Machine-learning estimates, not calculations

ML-estimated HSE06 run on Hf0.5Zr0.5O2 in hafnia's polar orthorhombic form, with Hf and Zr in alternate (001) planes, interstitial Zr atom paired with one Ta atom in place of a host Zr atom at nearest-neighbour distance finished: binding energy (positive if they attract) (Ta_Zr(-1) + Zr_i(-1) → Ta_Zr–Zr_i(-2)) = 1.41 eV